| formula | symmetry | theory | n-type DOS effective mass [mₑ] |
|---|---|---|---|
| C4H8BrNO2 | P212121 | ML-r²SCAN+rVV10 | 8.9 |
| MgCd3Sb8 | C222 | ML-r²SCAN+rVV10 | 0.234 |
| Ga3Al5O12 | P-1 | ML-r2SCAN | 0.37 |
| RbGeCl6 | R-3 | ML-r2SCAN | 4.3 |
| Bi2I5F | P2 | ML-r²SCAN+rVV10 | 1.00 |
| Sn4H9NO3 | P2_12_12_1 | ML-r²SCAN+rVV10 | 2.05 |
| C15H16ClNO2Se | P-1 | ML-r²SCAN+rVV10 | 7.1 |
| Sr8Si8H11N9O5 | Pmc2_1 | ML-r²SCAN+rVV10 | 1.13 |